Output of a DFT surrogate for known or invented materials

crystal, method, remark, work of separation [J/m²]
CrB-type NbB(010)–Al₃Sc(111) interface, ML-r²SCAN+rVV10, this method failed a lab check, 3.7